Machine-learning estimates (not calculations).

We ran ML-r2SCAN+rVV10 on the (100) surface of Dy5Se6S [C2/m] and found that its surface energy γ is 0.75 J m-2.